Within ML-r2SCAN+rVV10 with HSE06 band edges, the Hf-terminated orthorhombic perovskite-type SrHfO3(010)/Ir(001) interface is found to have an electron barrier height of 3.06 eV.
Within ML-r2SCAN+rVV10 with HSE06 band edges, CuPd(110) on BeAl2O4(101) (olivine structure) is found to have an electron barrier height of 5.03 eV.
Within ML-r2SCAN+rVV10 with HSE06 band edges, the HfO2(001) (tetragonal zirconia type)/Pd(001) interface is found to have an electron barrier height of 2.34 eV.
the fluorite-type ThO2(110)/Ca(001) interface was studied in ML-r2SCAN+rVV10 with HSE06 band edges, where its electron barrier height equals 1.38 eV.
the orthorhombic perovskite-type LaScO3(001)/Zr(0001) interface was studied in ML-r2SCAN+rVV10 with HSE06 band edges, where its electron barrier height equals 1.30 eV.
Within ML-r2SCAN+rVV10 with HSE06 band edges, the scheelite-type PbWO4(101)/TiAl(101) interface is found to have an electron barrier height of 1.24 eV.
Within ML-r2SCAN+rVV10 with HSE06 band edges, Cd(0001) on BaO(110) (rock salt structure) is found to have an electron barrier height of 0.68 eV.
Within ML-r2SCAN+rVV10 with HSE06 band edges, the fluorite-type BaF2(111)/Bi(0001) interface is found to have an electron barrier height of 3.86 eV.
the La-terminated X1 oxyorthosilicate-type La2SiO5(010)/CuAu(101) interface was studied in ML-r2SCAN+rVV10 with HSE06 band edges, where its electron barrier height equals 2.86 eV.
the sinoite-type Si2N2O(110)/Zr(0001) interface was studied in ML-r2SCAN+rVV10 with HSE06 band edges, where its electron barrier height equals 3.36 eV.
Within ML-r2SCAN+rVV10 with HSE06 band edges, Cr(110) on ZnGa2O4(001) (spinel structure) is found to have an electron barrier height of 0.48 eV.
Within ML-r2SCAN+rVV10 with HSE06 band edges, the valentinite-type Sb2O3(100)/Rh(111) interface is found to have an electron barrier height of 1.46 eV.
Within ML-r2SCAN+rVV10 with HSE06 band edges, the rock salt-type NaF(110)/V(110) interface is found to have an electron barrier height of 1.80 eV.
the fluorite-type CaF2(110)/CoAl(110) interface was studied in ML-r2SCAN+rVV10 with HSE06 band edges, where its electron barrier height equals 3.82 eV.
Within ML-r2SCAN+rVV10 with HSE06 band edges, Hf(0001) on Ta3N5(110) (pseudobrookite structure) is found to have an electron barrier height of 0.21 eV.
the Ga2O3(11−20) (corundum type)/Cu(111) interface was studied in ML-r2SCAN+rVV10 with HSE06 band edges, where its electron barrier height equals 0.82 eV.